Approximate values: calculated results with some random noise added.

Note on substitutional Mg on the Ga or In site at the In0.5Ga0.5As/InP(001) heterointerface (areal density 0.72 × 10¹⁴ cm⁻²): E_seg (relative to bulk In0.5Ga0.5As) with approximate r2SCAN is 0.1 eV.
What does approximate r2SCAN give for the impurity energy at the interface relative to the Ge interior of Te in place of Ge or Si at the interface of Ge on Si(001) (0.84×10¹⁴ per cm²)? about -0.20 eV.
The approximate r2SCAN impurity energy at the interface relative to the Si interior for Bi in place of Ge or Si at the interface of Si0.5Ge0.5 on Si(111) (0.65×10¹⁴ per cm²) (remark: the alloy is an ordered stand-in) is about 0.0 eV.
For the impurity energy at the interface relative to the Ge interior for Te in place of Ge or Si at the interface of Ge on Si(110) (1.59×10¹⁴ per cm²), the approximate HSE06 value is about 0.04 eV.
According to approximate r2SCAN, the E_seg (relative to bulk Si0.25Ge0.75) for arsenic replacing germanium or silicon at the interface between the Ge layer and the Si0.25Ge0.75(001) substrate (areal density 0.79 × 10¹⁴ cm⁻²) (remark: the alloy is an ordered stand-in) equals about -0.07 eV.
For Sn in place of Ga or In at the interface of In0.25Ga0.75As on GaAs(001) (1.56×10¹⁴ per cm²), the E_seg (relative to bulk GaAs) expected from approximate HSE06 is about -0.1 eV.
The short answer is that the approximate r2SCAN E_seg (relative to bulk Si0.75Ge0.25) for Br_i at the Si/Si0.75Ge0.25(001) heterointerface (areal density 0.83 × 10¹⁴ cm⁻²) (remark: the alloy is an ordered stand-in) is about 0.0 eV.
